compound, symmetry, system, method, remark, result
LaN (100) surface, Fm3̄m, -, ML-r2SCAN, -, ionization potential 2.80 eV
Sn(100) on La-ended La2SiO5(010) (X1 oxyorthosilicate structure), -, -, ML-r²SCAN+rVV10, this method failed a lab check, work of separation 0.60 J/m²
Bi2ZnTiO6, Pc, (001) surface, ML-r2SCAN, -, surface energy 0.81 J/m²
K2PtF6, P42/mnm, -, ML-r²SCAN0, -, formation energy -2.42 eV per atom
tetragonal SnO(001)/monoclinic Ga₂O₃(100) heterostructure, -, -, ML-r²SCAN+rVV10 with HSE06 band edges, -, valence offset (film less substrate) 3.07 eV
Cs2NaKHfO4, P-1, temperature: 300, ML-r2SCAN, -, mean lattice thermal conductivity with one isotope of each element at 300 K by the Boltzmann equation in r2SCAN 0.77 W/(m K)
"glassy BSiOxNy (B:Si = 53:47, O:N = 86:14)", -, -, ML-r²SCAN+rVV10, a learned potential made the glass, formation energy -2.45 eV/atom
LaZrAl2Pd, Cc, (11-2) surface, ML-r2SCAN, -, work function 3.66 eV
ErRhSi2, Cmcm, -, ML-r2SCAN, -, resistivity at 300 K 25.0 μΩ cm
Mo₄TiSi₃, I4/mcm, -, ML-r2SCAN, -, bulk modulus 235 GPa
Na₃CaNiTe₃ (101̄4) surface, R3m, -, ML-r²SCAN+rVV10, -, surface energy 0.43 J/m²
Zr₃Zn₂Al (117) surface, P4/mmm, -, ML-r2SCAN, -, work function 3.97 eV
Cu2AlBTe4, I-4, (112) surface, ML-r2SCAN, -, surface energy 0.44 J/m²
Rh2Pt, Pnma, -, ML-r2SCAN, -, predicted band gap 0.00 eV
C₈H₈Cl₂N₄, P1̄, -, ML-r²SCAN+rVV10, -, hole mass 5.0 m_e
La₃NiRh₂P₃, P6₃/mmc, -, ML-r2SCAN, -, plasma frequency 2.92 eV
Hf₂SiC, P6₃/mmc, -, ML-r2SCAN, -, plasma frequency 5.15 eV
K₂La₄In₄Te₅O₈, I4̄2m, -, ML-r2SCAN, -, hole mass 0.83 m_e
C14H10ClN3Se4, P-1, -, ML-r²SCAN+rVV10, -, formation energy 0.08 eV per atom
P63/mmc Nb2AlC(0001) on Pnma Sb2Se3(100), -, -, ML-r²SCAN+rVV10 with HSE06 band edges, this method failed a lab check, electron barrier 0.74 eV
Mg₂N (001) surface, Cmcm, -, ML-r2SCAN, -, surface energy 0.85 J/m²
Ba₂H₃(OH), Ccce, substitutional lanthanum on the barium site, ML-HSE06, further charges may be stable, transition level above valence band (+1/0) 3.72 eV
largely disordered Lu/ZrO₂, -, -, ML-r2SCAN, a learned potential made the glass, unrelaxed work of separation 5.52 J/m²
SrTiO3/K0.5Na0.5TaO3 on SrTiO3(001), -, -, an ML model of a dielectric-dependent hybrid+SOC, this method failed a lab check, electron barrier from the first layer into the second 0.09 eV
ordered Ti₀.₈₇₅Zr₀.₁₂₅N, Fm3̄m, -, ML-r2SCAN, -, resistivity at 300 K 21.0 μΩ cm
NaYCo6F16, P1, -, ML-r²SCAN+U, -, mean electron effective mass 30 electron masses
B3 BeTe(110)/trigonal SiO₂(011̄1) interface, -, -, ML-r²SCAN+rVV10, this method failed a lab check, work of separation 0.99 J/m²
Ca₁₀Zn₄Cu₅As₂Au₆, P4/mmm, -, ML-r2SCAN, -, formation energy -0.61 eV per atom
glassy Al₀.₂₃Si₀.₁₄Te₀.₆₃, -, -, ML-r2SCAN, a learned potential made the glass, static dielectric constant 11.7
La3MgO, Pm-3m, -, ML-r2SCAN, -, formation energy -1.30 eV per atom
P-4m2 InGaAs2(100) [zincblende (110)] on F-43m GaN(110), -, -, ML-r²SCAN+rVV10 with HSE06 band edges, -, valence offset (film less substrate) 1.69 eV
melt-quenched amorphous Y₀.₆₄Fe₀.₃₆, -, -, ML-r2SCAN, a learned potential made the glass; the modulus is about 15% above a fully relaxed glass's, Young's modulus 43.1 GPa